# Neural-network predictions (not calculations)

The (210) surface of Hf4V2O (Fd-3m) was studied in ML-DFT-r2SCAN, where its work function equals 3.58 eV.